| Formula | Symmetry | System | Theory | Remark | Result |
|---|---|---|---|---|---|
| MgNTiY2 | P4/mmm, no. 123 | neutral N vacancy defect (Vac_N), N-rich | ML-r2SCAN meta-GGA | - | formation enthalpy 4.55 eV |
| CrIr | P-6m2, no. 187 | neutral Ir vacancy defect (Vac_Ir), Ir-rich | ML-r2SCAN meta-GGA | - | formation enthalpy 2.77 eV |
| Mg3Te4Zn | P-1, no. 2 | - | ML-r2SCAN meta-GGA | - | electron band mass 0.243 m_0 |
| Ir2MnZn | I4_122, no. 98 | - | ML-r2SCAN meta-GGA | - | ΔEf -0.30 eV/atom |
| Ba3Pt3Tl | C2/m, no. 12 | - | ML-r2SCAN meta-GGA | - | Drude plasma energy ħΩ_p 2.28 eV |
| CuLi2O6Si2 | C2/c, no. 15 | - | ML-r2SCAN meta-GGA | - | predicted electronic band gap 1.70 eV |
| (20-21)-oriented BaRh4Sn2Sr surface | P-6m2, no. 187 | - | ML-r2SCAN meta-GGA | - | work function 3.33 eV |
| YCu5 (0001) (P6/mmm)/MoO3 (100) (Pnma) | - | - | ML-r2SCAN+rVV10 with HSE06 band edges | this method failed a lab check | n-type Schottky barrier height 0.15 eV |
| Co2HgO4 | Fd-3m, no. 227 | - | ML-HSE06 hybrid DFT | - | predicted electronic band gap 2.63 eV |
| SiAs | C2/m | S on As's site | ML-r2SCAN+rVV10 with HSE06 band edges | further charges may be stable | (0/−) CTL above the VBM 1.30 eV |
| InAlAs (50% In)–Al0.3125Ga0.6875P0.625Sb0.375 heterointerface (substrate: AlAs0.625P0.375(110)) | - | - | ML-HSE06 + spin-orbit coupling | this method failed a lab check | valence band lineup (In0.5Al0.5As measured from Al0.3125Ga0.6875P0.625Sb0.375) -0.22 eV |
| amorphous Al0.63Nb0.37O1.87 | - | - | ML-r2SCAN+rVV10 | a learned potential made the glass | density 3.92 g/cm3 |
| Ti3Nb/amorphous ZrO2 stack, with 4.5 interfacial O atoms per nm² | - | - | ML-r2SCAN meta-GGA | a learned potential made the glass; this method failed a lab check | eWF 3.69 eV |
| Ba2Sc4In3Mo3 | C2/c | - | ML-r2SCAN meta-GGA | - | Drude plasma energy ħΩ_p 1.96 eV |
| HgK2Te2 | I-42d, no. 122 | - | ML-r2SCAN+rVV10 | - | effective hole mass 0.86 m_0 |
| (001)-oriented Ba2O21Te2V6 surface | C2/m, no. 12 | from the bulk band edges | ML-HSE06 hybrid DFT | - | ionisation energy 7.45 eV |
| Bi2Ga2O16Ti5 | P4_2/m, no. 84 | - | ML-r2SCAN meta-GGA | - | shear modulus of elasticity 63 GPa |
| Ca8UCr2Ag12 | C2/m | - | ML-r2SCAN meta-GGA | - | predicted electronic band gap 0.00 eV |
| (132)-oriented Ge2Mg3O15Pb2Si3 surface | Imm2, no. 44 | - | an ML model of the study of adsorption in HSE06 (starting from r2SCAN's structures) | - | E_ads of CO (HSE06) -0.59 eV |
| Ir2Mg3Pd2 | R-3m, no. 166 | - | ML-r2SCAN meta-GGA | - | shear modulus of elasticity 53 GPa |
| La3MnGaSe7 | P63 | temperature: 300 | ML-r2SCAN meta-GGA | - | isotropic average of the lattice thermal conductivity tensor at 300 K without isotopic disorder (phonon Boltzmann equation, r2SCAN meta-GGA) 1.16 W m⁻¹ K⁻¹ |
| SiGe (100)/La2Sn5 interface | - | - | ML-r2SCAN with HSE06 band edges | this method failed a lab check | n-type Schottky barrier height 0.49 eV |
| Mn2PtTe6 | P-31m, no. 162 | - | ML-r2SCAN+rVV10 | - | Drude plasma energy ħΩ_p 3.00 eV |
| RaTe3 | P4_2/ncm, no. 138 | - | ML-r2SCAN+rVV10 | - | shear modulus of elasticity 16.0 GPa |
| Y7Cu16SiO32 | P1 | - | ML-r2SCAN+U | - | bulk modulus B0 170 GPa |
| amorphous Ge10Te75S15 | - | - | ML-r2SCAN meta-GGA | a learned potential made the glass | DC dielectric constant 29.1 |
| crystalline PbOsN2/amorphous Al2O3 stack | - | - | ML-r2SCAN meta-GGA | a learned potential made the glass | work of separation with slabs frozen at the interface geometry 0.92 J m⁻² |
| Fe(110) on NaCl(001) (rock salt structure) | - | - | ML-r2SCAN+rVV10 with HSE06 band edges | - | n-type Schottky barrier height 2.46 eV |
| Ag2Se3TeY2 | C2, no. 5 | Al substituting for Y (Al_Y) | ML-HSE06 hybrid DFT | further charges may be stable | (0/−) CTL above the VBM 1.75 eV |
| amorphous Ta0.9Ga0.1O2.4 on monolayer MoS2 | - | - | ML-r2SCAN with hybrid band edges | a learned potential made the glass; this method failed a lab check | conduction band lineup (Ta0.9Ga0.1O2.4 measured from MoS2) 1.15 eV |
| CaF6Mg2 | P-31m, no. 162 | - | ML-HSE06 hybrid DFT | - | predicted electronic band gap 9.63 eV |
| amorphous Ti0.6Lu0.4O1.8/4H-SiC interface | - | - | ML-r2SCAN with hybrid band edges | a learned potential made the glass; this method failed a lab check | conduction band lineup (Ti0.6Lu0.4O1.8 measured from 4H-SiC) -0.26 eV |